Output of a DFT surrogate for known or invented materials (not calculations)

Calculations on MoAl4C3 (space group P63/mmc) with ML-DFT (r2SCAN) yield a phonon zero-point energy EZP of 77 meV atom⁻¹.
With ML-r²SCAN+U, we obtain for In3O4 (space group Cmcm) a phonon zero-point energy EZP of 52 meV atom⁻¹.
Calculations on Sb2S3 (space group R-3m, #166) with ML-r²SCAN+rVV10 yield a phonon zero-point energy EZP of 28 meV atom⁻¹.
With ML-DFT (r2SCAN), we obtain for Ca7ZnGe16O40 (space group Cm, #8) a phonon zero-point energy EZP of 75 meV atom⁻¹.
With ML-DFT (r2SCAN), we obtain for Ba8Cu5AgPdAu3 (space group P2/m, #10) a phonon zero-point energy EZP of 15 meV atom⁻¹.
With ML-r²SCAN+U, we obtain for ZnCo4O8 (space group R-3m, #166) a phonon zero-point energy EZP of 81 meV atom⁻¹.
With ML-r²SCAN+U, we obtain for H33C28NO12 (space group Pmm2, #25) a phonon zero-point energy EZP of 209 meV atom⁻¹.
With ML-DFT (r2SCAN), we obtain for ordered Cd0.5Zn0.5GeAs2 (space group I-4, #82) a phonon zero-point energy EZP of 31 meV atom⁻¹.
Calculations on LaScN2 (space group R-3m) with ML-DFT (r2SCAN) yield a phonon zero-point energy EZP of 51 meV atom⁻¹.
With ML-DFT (r2SCAN), we obtain for Cs2Er2O(BO3)2 (space group P21/c, #14) a phonon zero-point energy EZP of 78 meV atom⁻¹.
Calculations on YHf2VO8 (space group I222) with ML-r²SCAN+U yield a phonon zero-point energy EZP of 69 meV atom⁻¹.
Calculations on Ba6Al2Se9 (space group I4/m, #87) with ML-r²SCAN+rVV10 yield a phonon zero-point energy EZP of 24 meV atom⁻¹.